Formula, Space group, Case, Theory, Remark, ε(+/0) − Ev [eV]
ZnMgO2, Pmc21, nitrogen substituting for oxygen, ML-r²SCAN with HSE06 band edges, further charges may be stable, 0.91